Machine-learning estimates, not calculations

According to ML-predicted r²SCAN+rVV10, the dimolybdenum carbide (010)/praseodymium dihydride (111) interface has a work of separation of 2.95 J/m².

According to ML-predicted r²SCAN+rVV10, the titanium(0001)/CuPN2(100) interface (remark: this method failed a lab check: work of separation) has a work of separation of 4.58 J/m².